Estimates, from a fitted model

It is well established that the ML-estimated direct gap E_g^d of Rb2AgBr3 is 2.8 electron volts.
Assume the ML-estimated ΔH_f of As2PtO6 is -1.18 eV per atom.